Throughout this document, values are a machine-learned model's estimates of what the named functional would produce, not calculations or measurements. Some random noise has been added.

Using surrogate HSE, we find that the interstitial binding energy (relative to the existing neutral cluster and a distant neutral interstitial, positive if bound) for a dopant-vacancy complex of composition Te3V in elemental silicon with hydrogen at an interstitial site attached is 2.4 eV.
For a system consisting of As on Ge's site next to Ru on Ge's site in zinc-blende SiGe (F-43m, an ordered alloy), the surrogate HSE binding energy (positive if they attract) (between neutral defects) is about 1.39 eV.
Surrogate HSE | vanadium at an interstitial site held at a monovacancy with one Sn substituted in its first shell in diamond cubic Si (Fd-3m) | incremental binding energy (separate cluster and interstitial minus the combined complex, all neutral) | 2.32 eV
For substitutional aluminum located at the Si(100)/Zr5Ge3 boundary (remark: an idealized interface), the minimum segregation energy (interface minus semiconductor interior, at the most favourable site) expected from surrogate r²SCAN is -2.29 eV.
For Ni(111) in contact with VN(110) (rock salt structure) across an interface containing 8.4e14 atoms/cm² of nitrogen (remark: this method has passed no lab check, and failed one on pairs that react), the relaxed separation work (lower of the values for leaving the impurity on the film or on the substrate) expected from surrogate r2SCAN+rVV10 is 2.85 J m⁻².
In the case of the Nb_i defect added to a monovacancy with three As substituted in its first shell in diamond cubic Si (Fd-3m), the interstitial binding energy (relative to the existing neutral cluster and a distant neutral interstitial, positive if bound) from surrogate HSE is about 1.95 eV.
For reference, the surrogate r²SCAN interface segregation energy for a single carbon interstitial sitting between the Sb (arsenic type) film and the Si(111) surface (remark: an idealized interface) is -1.32 eV.
The predicted work of separation (relaxed, with the impurity staying on whichever surface gives the lower energy) for Pd(001) on ZrO2(101) (tetragonal zirconia structure) with carbon at a dose of 5.5e14 cm^-2 between them (remark: this method failed a lab check: a work of adhesion's change between two substrates), using surrogate r2SCAN+rVV10, is 0.9 J m⁻².
The surrogate r²SCAN result for the best-site segregation energy (interface minus semiconductor interior) of a substitutional boron atom at the Si(111) face beneath a layer of Pt2Ge (remark: an idealized interface) is 0.12 eV.
Surrogate HSE incremental interstitial binding energy for the sulfur interstitial trapped by a vacancy decorated with one Sn on adjacent substitutional sites in diamond-cubic germanium (remark: all defects neutral): 3.1 eV.
In the case of an interface between V3Ge (relaxed from COD 1538974) and Si(100) containing substitutional nitrogen on the Si site (remark: an idealized interface), the interface segregation energy (referenced to the dopant inside the semiconductor, negative if the best interface site attracts it) from surrogate r²SCAN is -3.4 eV.
For the relaxed separation work for In(101) deposited over 1.3e15 chlorine atoms per square centimetre on Al-terminated AlB2(0001) (aluminium diboride structure) (remark: this method has passed no lab check, and failed one on pairs that react), the surrogate r2SCAN+rVV10 value is 0.36 J m⁻².
For a system consisting of the Re(0001)/MoO2(010) (tugarinovite structure) interface after the addition of nitrogen at a dose of 9.9e14 cm^-2 (remark: not checked against measurements), the surrogate r²SCAN relaxed work of separation is 0.3 J m⁻².
Density functional theory with surrogate r2SCAN+rVV10 puts the relaxed separation energy per unit area for the W(110)-on-PtCoO2(11-20) (delafossite structure) interface carrying nitrogen impurities at 1.3e15 cm⁻² (remark: this method has passed no lab check, and failed one on pairs that react) at about 1.8 J m⁻².
This section concerns a complex of a silicon vacancy defect and a palladium-on-silicon substitution in zinc-blende silicon carbide, whose binding energy (positive if they attract) (between neutral defects) in surrogate HSE is 0.6 eV.
